Estimates for ideal, clean interfaces

At the ML-estimated r2SCAN+rVV10 level, Im-3m Cs(110) on Fm-3m CdF2(110) (remark: this method failed a lab check: work of separation) shows a work of separation per unit area of 1.17 J/m².
According to ML-estimated r2SCAN+rVV10, ScPd3 (110) on top of ScAuSn (110) (remark: this method failed a lab check: work of separation) has a work of separation per unit area of 3.11 J/m².
According to ML-estimated r2SCAN+rVV10, CuAu(101) on C(111) (diamond structure) (remark: this method failed its lab check) has an interface separation energy of 1.17 J/m².
According to ML-estimated r2SCAN+rVV10, Rh (111) on LaInO3 (001) (remark: this method failed a lab check: a work of adhesion's change between two substrates) has an interface separation energy of 1.94 J/m².
According to ML-estimated r2SCAN+rVV10, MgO (100) on top of BaCl2 (100) has a work of separation per unit area of 0.26 J/m².
At the ML-estimated r2SCAN+rVV10 level, RuB2 (100) on top of In (001) shows a work of separation per unit area of 2.05 J/m².
At the ML-estimated r2SCAN+rVV10 level, Nb5Te4 (110) on top of TiN (100) shows a work of separation per unit area of 0.76 J/m².
At the ML-estimated r2SCAN+rVV10 level, LaCu2 (0001) on top of Pa (110) shows a work of separation per unit area of 3.26 J/m².
According to ML-estimated r2SCAN+rVV10, W5Si3 (101) on top of Zn2PN3 (100) (remark: this method failed a lab check: work of separation) has a work of separation per unit area of 2.19 J/m².
According to ML-estimated r2SCAN+rVV10, DyH2 (111) on top of Ir4Si5 (100) has a work of separation per unit area of 2.37 J/m².
At the ML-estimated r2SCAN+rVV10 level, bcc W (100) on top of fcc Co (100) shows a work of separation per unit area of 4.85 J/m².
At the ML-estimated r2SCAN+rVV10 level, In (101) on top of Ga2AsP (100) [zincblende (110)] (remark: this method failed a lab check: work of separation) shows a work of separation per unit area of 0.86 J/m².
At the ML-estimated r2SCAN+rVV10 level, P42/mnm TaO2(100) on Cmc21 Ag5SbS4(010) (remark: this method failed a lab check: work of separation) shows a work of separation per unit area of 0.61 J/m².
At the ML-estimated r2SCAN+rVV10 level, Pnma NiGe(001) on R-3c IrF3(10-14) (remark: this method failed a lab check: work of separation) shows a work of separation per unit area of 2.64 J/m².
According to ML-estimated r2SCAN+rVV10, V6Si5 (110) on top of RuAl (111) has a work of separation per unit area of 5.65 J/m².
According to ML-estimated r2SCAN+rVV10, Fm-3m ScS(100) on P4/nmm BaHfN2(001) (remark: this method failed a lab check: work of separation) has a work of separation per unit area of 0.53 J/m².
At the ML-estimated r2SCAN+rVV10 level, Y2C (0001) on top of BaSiO3 (001) (remark: this method failed a lab check: work of separation) shows a work of separation per unit area of 0.74 J/m².
According to ML-estimated r2SCAN+rVV10, P4/mmm Ba2Nb5O9(001) on R-3m KNdS2(0001) (remark: this method failed a lab check: work of separation) has a work of separation per unit area of 0.58 J/m².
At the ML-estimated r2SCAN+rVV10 level, RbCl (100) on top of SrTe (100) shows a work of separation per unit area of 0.53 J/m².
According to ML-estimated r2SCAN+rVV10, IrO2 (101) on top of TiW (100) [bcc (100)] has a work of separation per unit area of 5.32 J/m².
According to ML-estimated r2SCAN+rVV10, TaO2 (100) on top of Ti3InN (111) has a work of separation per unit area of 2.94 J/m².
According to ML-estimated r2SCAN+rVV10, K (110) on HfN (001) (remark: this method has passed no lab check, and failed one on pairs that react) has an interface separation energy of 0.57 J/m².
According to ML-estimated r2SCAN+rVV10, KSmS2 (0001) on top of GaS (0001) has a work of separation per unit area of 0.2 J/m².
At the ML-estimated r2SCAN+rVV10 level, Nb (100) on top of Nb3S4 (11-20) shows a work of separation per unit area of 2.66 J/m².
According to ML-estimated r2SCAN+rVV10, CaF2 (111) on top of CsH (100) has a work of separation per unit area of 0.26 J/m².
According to ML-estimated r2SCAN+rVV10, ZrSi2 (021) on top of DyCl3 (001) (remark: this method failed a lab check: work of separation) has a work of separation per unit area of 0.34 J/m².
At the ML-estimated r2SCAN+rVV10 level, Nb2AlC (0001) on top of SrHg (110) shows a work of separation per unit area of 2.28 J/m².
According to ML-estimated r2SCAN+rVV10, R3c ZnSnO3(11-20) on Pnma LaGaO3(001) has a work of separation per unit area of 2.94 J/m².
At the ML-estimated r2SCAN+rVV10 level, W2C (101) on top of ZrGe (001) shows a work of separation per unit area of 3.83 J/m².
At the ML-estimated r2SCAN+rVV10 level, ThNi2 (10-10) on top of Sr (10-11) shows a work of separation per unit area of 2.47 J/m².
At the ML-estimated r2SCAN+rVV10 level, Hf (0001) on top of PtSb (10-10) shows a work of separation per unit area of 3.27 J/m².
At the ML-estimated r2SCAN+rVV10 level, Ga (010) on ZrSi (210) (remark: this method has passed no lab check, and failed one on pairs that react) shows an interface separation energy of 2.05 J/m².